Estimated by a model fitted to DFT

Calculations on a W–S defect pair (WGa–SN) in hexagonal gallium mononitride with estimated HSE06 yield an E_bind ((S_{N}-W_{Ga})× from S_{N}• + W_{Ga}× + e⁻, positive = bound) of 0.49 eV.
Calculations on Fe migration by the interstitial mechanism in ZrO2 (space group P42/nmc) (tetragonal, charge +1) with ML-r2SCAN yield a migration barrier of 1.95 eV.
With surrogate r2SCAN, we obtain for C-vacancy-assisted migration of C-site Li in carborundum (space group F-43m, #216) (3C, charge state -2) a migration barrier of 4.68 eV.
Calculations on a complex of the vanadium interstitial and a Si atom occupying a Hf lattice site in baddeleyite-type hafnium(IV) oxide with ML-predicted HSE06 yield an E_bind ((Si_{Hf}-vanadium_{i})× from Si_{Hf}× + vanadium_{i}×, positive = bound) of 1.4 eV.
Calculations on Be on Al's site next to Ca on Al's site in alpha-Al2O3 (space group R-3c) with ML-HSE06 (remark: shallow levels aren't counted) yield a charge-state transition level (+2/+1) referenced to the VBM of 0.28 eV.
With surrogate HSE06, we obtain for Pt on Si's site next to interstitial Mn in diamond cubic Si (space group Fd-3m) an E_bind (neutral pair from neutral constituents, positive = bound) of 1.57 eV.
Calculations on an O–N defect pair (O_{i}–N_{O}) in β-gallium sesquioxide with ML-predicted HSE06 yield an E_bind (neutral pair from neutral constituents, positive = bound) of 0.65 eV.
With surrogate HSE06, we obtain for O on N's site next to Ta on Al's site in wurtzite AlN (space group P63mc) an E_bind ((O_{N}-Ta_{Al})′′ from O_{N}′ + Ta_{Al}′, positive = bound) of 1.78 eV.
With ML-estimated HSE06, we obtain for a Si–Na defect pair (SiAs–NaGa) in ZB gallium monoarsenide (remark: shallow levels aren't counted) a charge-state transition level (+1/0) under the CBM of 1.31 eV.
Calculations on a Zr–Be defect pair (ZrIn–BeIn) in bixbyite diindium trioxide (space group Ia-3, #206) with surrogate HSE06 yield an E_bind (Fermi level at the conduction band minimum, positive = bound) of 0.52 eV.
Calculations on Mn interstitial migration in zinc telluride (space group F-43m, #216) (zinc-blende, charge state +1) with ML-r2SCAN yield a migration barrier of 0.47 eV.
Calculations on Mg on Si's site next to interstitial Ni in HfSiO4 (space group I41/amd) with ML-estimated HSE06 yield an E_bind (neutral pair from neutral constituents, positive = bound) of 5.7 eV.
Calculations on an O–Zn defect pair (O_{i}–Zn_{Si}) in α-quartz silicon(IV) oxide with ML-predicted HSE06 yield an E_bind ((Zn_{Si}-O_{i})′′′′ from Zn_{Si}′′ + O_{i}′′, positive = bound) of -2.33 eV.